Learned estimates of DFT results for materials that may not exist (not first-principles results)

Lu$_{4}$Mn$_{7}$Ge$_{6}$ (lutetium manganese germanide) (space group Im$\bar{3}$m, no. 229) by ML-DFT-r2SCAN → cohesive energy 4.22 eV per atom